These calculated values have been blurred a little, so none is exact

| compound | symmetry | system | functional | result |
|---|---|---|---|---|
| cubic Y2O3 | Ia-3 | nearest-neighbour pair of Al substituting for Y and an interstitial H atom | approximate HSE06 | binding energy (positive if they attract) (Al_Y(+1) + H_i(+1) → Al_Y–H_i(+2)) 0.22 eV |
| SiGe | - | interstitial Be atom carrying total charge +2, ordered zinc-blende | approximate HSE06 | kinetic barrier to long-range diffusion (in all three dimensions) 0.57 eV |